Formula, Symmetry, Case, Functional, Remark, Result
Sc3Ir on amorphous HfO2, -, -, ML-DFT (r2SCAN), a learned potential made the glass, work of adhesion Wad for rigid separation 3.6 J/m^2
La6AlTe5, C2/m, -, ML-r²SCAN+rVV10, -, estimated electronic band gap 0.0 eV
vanadium(110) bonded to β-gallia-structured gallium oxide (010), -, -, ML-r²SCAN+rVV10 with HSE06 band edges, -, electron barrier height 0.4 eV
Hf3ZrO8, I-42m, "Al on Zr's site, in the growth that favours it most", ML-r²SCAN with HSE06 band edges, further charges may be stable, formation energy for EF in the middle of the band gap 0.2 eV
AgCuPGaTe4, I-4, -, ML-hybrid DFT (HSE06), -, estimated electronic band gap 0.6 eV
Ag2Ca(CO3)2, C2/m, -, ML-DFT (r2SCAN), -, estimated electronic band gap 1.9 eV
single-layer platinum disulfide/zirconium(10-10), -, -, ML-r²SCAN+rVV10 with HSE06 band edges, this method failed a lab check, electron barrier height 2.0 eV
Zr2InAl2, Cmmm, -, "ML-r²SCAN, quasi-harmonic to first order", -, average linear CTE at 300 K (r2SCAN) 10 10⁻⁶/K
Al0.125Ga0.875As/GaAs0.4375P0.5625 on GaAs(001), -, -, ML-HSE06 + spin-orbit coupling, this method failed a lab check, VBO (Al0.125Ga0.875As − GaAs0.4375P0.5625) 0.1 eV
La3TlC(210) surface, Pm-3m, -, ML-DFT (r2SCAN), -, specific surface energy 0.9 J/m^2
"interface of Ba0.5Ca0.5Hf0.25Sn0.75O3 with BiLuO3, strained to LSAT (001)", -, -, an ML model of a dielectric-dependent hybrid + spin-orbit coupling, this method failed a lab check, VBO (Ba0.5Ca0.5Hf0.25Sn0.75O3 − BiLuO3) -1.9 eV
"interface of In0.125Al0.5Ga0.375Sb with Al0.4375Ga0.5625As0.4375P0.5625, strained to InP (110)", -, -, ML-HSE06 + spin-orbit coupling, this method failed a lab check, CBO (Al0.4375Ga0.5625As0.4375P0.5625 − In0.125Al0.5Ga0.375Sb) -0.2 eV